# Surrogate-model predictions for known or invented materials (not first-principles results)

## tetragonal Ta4CoB (P4/mcc)
ML-r²SCAN results
volume: 14.5 Å³/atom